At the ML-r²SCAN level, orthorhombic hafnium zirconium titanium antimonide (Hf3Zr3TiSb2) in Cmmm shows a B/G of 2.53.
At the ML-r²SCAN level, orthorhombic ordered Ti0.3Hf0.7O2 in Cmmm shows a B/G of 2.09.